Surrogate-model predictions

- P42/mnm IrO2(101) on Fm-3m SrF2(111): ML-predicted r²SCAN+rVV10 (remark: this method failed a lab check: work of separation) ideal work of separation 1.02 J/m^2
- Pd4Se(100) [P-42_1c] on a Ba5Nb4O15(0001) [P-3m1] substrate: ML-predicted r²SCAN+rVV10 (remark: this method failed a lab check: work of separation) ideal work of separation 1.18 J/m^2
- RbLuSe2(10-14) [R-3m] on a K3OI(110) [Pm-3m] substrate: ML-predicted r²SCAN+rVV10 ideal work of separation 0.25 J/m^2
- Fm-3m RbH(100) on Pnma CaTiO3(010): ML-predicted r²SCAN+rVV10 ideal work of separation 0.73 J/m^2
- Fd-3m YNi2(110) on P3121 Te(10-10): ML-predicted r²SCAN+rVV10 (remark: this method failed a lab check: work of separation) ideal work of separation 2.89 J/m^2
- V2AlC(0001) [P6_3/mmc] on a Sc2C(0001) [P-3m1] substrate: ML-predicted r²SCAN+rVV10 ideal work of separation 3.5 J/m^2
- Mo2C(101) covered by Al(111): ML-predicted r²SCAN+rVV10 (remark: this method has passed no lab check, and failed one on pairs that react) ideal work of separation 3.43 J/m^2
- MgWO4(−111) covered by V(110): ML-predicted r²SCAN+rVV10 (remark: this method failed a lab check: a work of adhesion's change between two substrates) ideal work of separation 2.88 J/m^2
- V3B4(112) [Immm] on a Th(100) [Fm-3m] substrate: ML-predicted r²SCAN+rVV10 ideal work of separation 3.19 J/m^2
- ZrN(100) [Fm-3m] on a Cu2GeTe3(010) [Imm2] substrate: ML-predicted r²SCAN+rVV10 ideal work of separation 1.01 J/m^2
- AgGaTe2(101) [I-42d] on a BiTaO4(010) [Pnna] substrate: ML-predicted r²SCAN+rVV10 ideal work of separation 0.35 J/m^2
- V3Sb(111) [Pm-3n] on a ZrSiO4(100) [I4_1/amd] substrate: ML-predicted r²SCAN+rVV10 (remark: this method failed a lab check: work of separation) ideal work of separation 1.56 J/m^2
- P-6m2 MoC(11-20) on Fm-3m VN(100): ML-predicted r²SCAN+rVV10 ideal work of separation 3.46 J/m^2
- Li2O(111) covered by CoAl(110): ML-predicted r²SCAN+rVV10 (remark: this method failed a lab check: a work of adhesion's change between two substrates) ideal work of separation 0.62 J/m^2
- Nb5Ge3(101) [I4/mcm] on a TaO2(101) [P4_2/mnm] substrate: ML-predicted r²SCAN+rVV10 ideal work of separation 2.95 J/m^2
- Fd-3m MgRh2O4(100) on Pa-3 RuSe2(100): ML-predicted r²SCAN+rVV10 ideal work of separation 1.91 J/m^2
- P-31m Ta2N(10-10) on Pbcn Mo2C(010): ML-predicted r²SCAN+rVV10 ideal work of separation 7.01 J/m^2
- Rh(001) on KTaO3(110) (cubic perovskite structure): ML-predicted r²SCAN+rVV10 (remark: this method failed a lab check: a work of adhesion's change between two substrates) ideal work of separation 1.32 J/m^2
- NbRh3(110) [Pm-3m] on an AlAs(100) [F-43m] substrate: ML-predicted r²SCAN+rVV10 (remark: this method failed a lab check: work of separation) ideal work of separation 3.51 J/m^2
- P63/mmc Ti2GaC(0001) on Pm-3m Cu3Au(111): ML-predicted r²SCAN+rVV10 ideal work of separation 4.13 J/m^2
- Si-ended Mo5Si3(110) covered by K(110): ML-predicted r²SCAN+rVV10 (remark: this method has passed no lab check, and failed one on pairs that react) ideal work of separation 1.09 J/m^2
- Fm-3m LaBi(100) on P63/mmc Ti(10-10): ML-predicted r²SCAN+rVV10 ideal work of separation 2.07 J/m^2
- SnSe(100) [Pnma] on a Te2O5(10-1) [P2_1] substrate: ML-predicted r²SCAN+rVV10 ideal work of separation 0.7 J/m^2
- Sr2Ru3O10(100) [C2/m] on a CuAu(101) [P4/mmm] substrate: ML-predicted r²SCAN+rVV10 ideal work of separation 1.12 J/m^2
- I4/mmm Gd2BiO2(001) on Pm-3n Mo3Si(100): ML-predicted r²SCAN+rVV10 ideal work of separation 2.93 J/m^2
- La2Zr2O7(110) [Fd-3m] on a CuAlSe2(110) [I-42d] substrate: ML-predicted r²SCAN+rVV10 ideal work of separation 0.89 J/m^2
- V3Sb(111) [Pm-3n] on a Sc5Ge3(0001) [P6_3/mcm] substrate: ML-predicted r²SCAN+rVV10 ideal work of separation 2.83 J/m^2
- NbC(100) [Fm-3m] on a MgPd(110) [Pm-3m] substrate: ML-predicted r²SCAN+rVV10 ideal work of separation 1.85 J/m^2
- P63/mmc Ti2InN(0001) on P63/mmc Zr(10-11): ML-predicted r²SCAN+rVV10 ideal work of separation 3.86 J/m^2
- CoAl(110) on ZrSi2(001) (C49 structure): ML-predicted r²SCAN+rVV10 (remark: this method has passed no lab check, and failed one on pairs that react) ideal work of separation 3.05 J/m^2
- Rh(110) [Fm-3m] on a BaSnO3(100) [Pm-3m] substrate: ML-predicted r²SCAN+rVV10 (remark: this method failed a lab check: work of separation) ideal work of separation 2.15 J/m^2
- Pb2ZrTiO6(100) [I4mm] [perovskite (110)] on a BeTe(100) [F-43m] substrate: ML-predicted r²SCAN+rVV10 ideal work of separation 2.03 J/m^2